Surrogate-model predictions for known or invented materials (not first-principles results):

## (21-30)-oriented Pd7Li3 surface (space group P63mc, #186)
ML-r2SCAN results
work function: 4.20 eV